Estimates, from a fitted model

ML-estimated static dielectric constant
YbTiNbO₆, 27.2
BaSnP₂, 16.0
Ca₂LaAlGeO₇, 14.8
Pr₃NbO₇, 29.0
BaCdP₂S₇, 9.8
Al₂CuAs₂O₇, 6.5
Sr₂Yb₀.₈₅Dy₀.₁₅NbCe₀.₀₁₈O₆.₀₃₆, 29.0
O₆ScTaV₂, 16.3
Tb₀.₁Sm₀.₉TaTiO₆, 38.2
NaNdAs₂CH₂O₇, 8.5
H₂N, 4.34
Sr₃MnNb₂O₉, 40.5
ZrAg₃Hg₂Cl₉, 13.8
CaGdGaS₄, 13.5
LiCdClO (space group P6₃mc), 9.5
Nb₂W₄O₁₃, 25.1
CuBiTe₂, 37.1
Mg₂ZnTeO₆, 10.9
Cs₀.₉₆N₀.₀₄F, 8.3
Ba₀.₁Ce₀.₀₁₈O₆.₀₄Sr₁.₉TaYb, 26.7
Zn₂RhPO₆, 9.5
AgLaTeWO₈, 15.3
SrSc₄Se₇, 19.1
Cs₂Se₂O₅, 7.1